Surrogate-model predictions

Calculations on the first-neighbour pair formed by Ga at a site normally held by Al and Zr on the Al sublattice in θ-Al2O3 with ML-HSE06 yield an energy gain upon Ga_Al(0) + Zr_Al(-1) → Ga_Al–Zr_Al(-1) of 0.3 eV.
Calculations on one Cr atom in an interstitial position in the first coordination shell of substitutional Re on the Si site in α-quartz SiO2 with surrogate HSE06 yield a binding energy of the pair in charge state +3 of -1.44 eV.
With ML-HSE06, we obtain for P on C's site next to interstitial Fe in 4H-SiC a reaction energy gain for P_C(+1) + Fe_i(0) → P_C–Fe_i(+1) of 0.13 eV.
With ML-predicted HSE06, we obtain for a Re atom occupying a Hf site next to a missing Hf atom in ferroelectric orthorhombic HfO2 a pair binding energy at total charge -7 of -1.31 eV.
With surrogate HSE06, we obtain for a nearest-neighbor pair of a Sb_Ga substitution and Lu on the Ga site in beta-Ga2O3 (C2/m) a binding energy (positive if they attract) (Lu_Ga(0) + Sb_Ga(0) → Lu_Ga–Sb_Ga(0)) of 0.11 eV.
With surrogate HSE06, we obtain for a complex of the F interstitial and the Ag-on-Si substitution at nearest-neighbour separation in silicon a binding energy for E_F pinned at the conduction band's bottom of 0.71 eV.
Calculations on the Nb_Ga-O_Sb pair in zinc-blende GaSb with surrogate HSE06 yield a binding energy of the complex formed via Nb_Ga(0) + O_Sb(-1) → Nb_Ga–O_Sb(-1) of 0.6 eV.
Calculations on a complex of the P_C substitutional defect and an extra N atom between lattice sites at nearest-neighbour separation in diamond (C) with estimated HSE06 yield a reaction energy gain for P_C(+1) + N_i(0) → P_C–N_i(+1) of 0.04 eV.
Calculations on Mg on Zr's site next to Mn on Zr's site in Hf0.5Zr0.5O2 in hafnia's polar orthorhombic form, with Hf and Zr in alternate (001) planes with ML-HSE06 yield a binding energy in the neutral charge state of 0.83 eV.
With surrogate HSE06, we obtain for a single La atom replacing Mg directly beside C substituting for O in MgO (Fm-3m) a complex binding energy for total charge -1 of 1.42 eV.
With ML-estimated HSE06, we obtain for the In_Cd-O_Te pair in zinc-blende CdTe (F-43m) a binding energy when E_F lies at the conduction band's bottom of 0.12 eV.
Calculations on a complex of the Ta-on-Al substitution and the Ge-on-Al substitution at nearest-neighbour separation in wurtzite AlN (P63mc) with ML-predicted HSE06 yield a pair binding energy (Ge_Al(-1) + Ta_Al(+1) → Ge_Al–Ta_Al(0)) of 1.6 eV.
Calculations on a complex of substitutional Hf on the Ga site and substitutional Li on the Ga site at nearest-neighbour separation in wurtzite GaN (P63mc) with surrogate HSE06 yield an energy released by the reaction Hf_Ga(+1) + Li_Ga(0) → Hf_Ga–Li_Ga(+1) of 0.29 eV.
Calculations on In on Zr's site next to Sr on Zr's site in m-ZrO2 with surrogate HSE06 yield an energy released by the reaction In_Zr(-1) + Sr_Zr(0) → In_Zr–Sr_Zr(-1) of 0.7 eV.
With estimated HSE06, we obtain for Be at a site normally held by Si in the first coordination shell of H at an interstitial site in SiGe, ordered as zinc blende (the real alloy is random) a binding energy, neutral complex from neutral partners of 2.04 eV.
With surrogate HSE06, we obtain for the S_O-V_Si complex in zircon-type HfSiO4 a binding energy in the neutral charge state of 5.68 eV.
Calculations on Li on In's site next to a vacancy of In in c-In2O3 with estimated HSE06 yield a binding energy of the +2 complex of 1.31 eV.
With ML-estimated HSE06, we obtain for a nearest-neighbor pair of a La_Al substitution and C on the As site in zinc-blende AlAs a binding energy in the neutral charge state of 0.46 eV.
Calculations on Lu at a site normally held by Ge and the N_O substitutional defect on neighbouring sites in rutile GeO2 (P42/mnm) with estimated HSE06 yield a binding energy of the pair in charge state -1 of -0.22 eV.
Calculations on Ga occupying one P site directly beside a single C atom replacing P in zinc-blende InP with surrogate HSE06 yield a binding energy (positive if they attract) (Fermi level at mid-gap) of 0.51 eV.
Calculations on a single As atom replacing S with Si at a site normally held by S as its nearest neighbour in 2H-MoS2 (P63/mmc) with ML-predicted HSE06 yield a binding energy (Fermi level at mid-gap) of 0.6 eV.
With surrogate HSE06 hybrid DFT, we obtain for Mo on W's site next to interstitial vanadium (V, which isn't a vacancy) in 2H-WSe2 (P63/mmc) a pair binding energy for Fermi level at the valence band maximum (positive means attraction) of -0.02 eV.
With surrogate HSE06, we obtain for one Fe atom in place of a host Ga atom and substitutional Fe on the In site side by side in InGaZnO4 (P2/m) (an ordered alloy) a binding energy, neutral complex from neutral partners of 0.15 eV.
Calculations on the nearest-neighbour pair of an interstitial K atom and a vacancy on the Ge sublattice in diamond-cubic Ge (Fd-3m) with ML-HSE06 yield a neutral-state association energy of 1.51 eV.